Surrogate-model predictions

Within surrogate HSE06, a nearest-neighbor Mg_Si–Zn_Si pair in 4H-silicon carbide (P63mc, hexagonal) is found to have a pair binding energy for Mg_Si^0 + Zn_Si^0 → (Mg_Si–Zn_Si)^0 (isolated defects minus complex) of 0.49 eV.

Within ML-predicted r2SCAN, Nb migration by the interstitial mechanism in Si (Fd-3m) (diamond-cubic, charge +2) is found to have a migration barrier of 2.16 eV.

Within ML-estimated HSE06, a nearest-neighbor As_O–Na_i pair in alpha-quartz silicon dioxide is found to have a pair binding energy for As_O^0 + Na_i^+ → (As_O–Na_i)^+ (isolated defects minus complex) of 0.33 eV.

Within estimated r2SCAN, Y-vacancy-assisted migration of Y-site Ca in rhombohedral yttrium oxyfluoride (charge state -4) is found to have a migration barrier of 2.78 eV.

A nearest-neighbor C_i–Co_i pair in cubic calcium fluoride (Fm-3m, cubic) was studied in estimated HSE06 (remark: shallow levels aren't counted), where its (−/2−) defect level above the top of the valence band equals 8.86 eV.

A nearest-neighbor Nb_La–S_O pair in rhombohedral perovskite lanthanum aluminum oxide was studied in estimated HSE06 (remark: shallow levels aren't counted), where its (6+/4+) defect level above the top of the valence band equals 0.82 eV.

Within surrogate HSE06, Se on O's site next to Ti on In's site in bixbyite In2O3 (Ia-3) is found to have a pair binding energy for Se_O^2+ + Ti_In^+ → (Se_O–Ti_In)^3+ (isolated defects minus complex) of -0.29 eV.

A nearest-neighbor K_Ga–Si_Ga pair in hexagonal gallium(III) nitride was studied in ML-HSE06 (remark: shallow levels aren't counted), where its (+/0) defect level below the bottom of the conduction band equals 2.46 eV.

Within surrogate HSE06, a nearest-neighbor Si_Zn–Si_Zn pair in cubic zinc telluride (F-43m, cubic) is found to have a pair binding energy for neutral pair from neutral constituents (isolated defects minus complex) of 0.59 eV.

A nearest-neighbor Re_Zr–Te_O pair in monoclinic zirconium oxide (P21/c, monoclinic) was studied in surrogate HSE06 (remark: shallow levels aren't counted), where its (2+/+) defect level above the top of the valence band equals 2.76 eV.

La on Zr's site next to Sc on Hf's site in HfZrO4 (Pc) (an ordered alloy) was studied in ML-predicted HSE06, where its pair binding energy for Fermi level at the host's own trapped hole's level (isolated defects minus complex) equals 0.94 eV.

A nearest-neighbor B_In–Be_Zn pair in monoclinic IGZO (P2/m, monoclinic) (ordered alloy) was studied in ML-estimated HSE06, where its pair binding energy for B_In^+ + Be_Zn^0 → (B_In–Be_Zn)^+ (isolated defects minus complex) equals 0.24 eV.

Within ML-predicted HSE06, a nearest-neighbor C_Ga–Mo_Ga pair in β-gallia (C2/m, monoclinic) is found to have a pair binding energy for C_Ga^+ + Mo_Ga^3+ → (C_Ga–Mo_Ga)^4+ (isolated defects minus complex) of -0.04 eV.

Within estimated HSE06, a nearest-neighbor Zr_Zn–V_Zn pair in wurtzite zinc(II) oxide (P63mc, hexagonal) is found to have a pair binding energy for neutral pair from neutral constituents (isolated defects minus complex) of 5.47 eV.

A nearest-neighbor Ge_Al–Na_i pair in wurtzite aluminum nitride was studied in ML-predicted HSE06, where its pair binding energy for Ge_Al^- + Na_i^+ → (Ge_Al–Na_i)^0 (isolated defects minus complex) equals 1.12 eV.

Within ML-predicted HSE06, a nearest-neighbor Al_B–F_As pair in cubic boron arsenide (F-43m, cubic) is found to have a pair binding energy for Al_B^0 + F_As^- → (Al_B–F_As)^- (isolated defects minus complex) of 1.66 eV.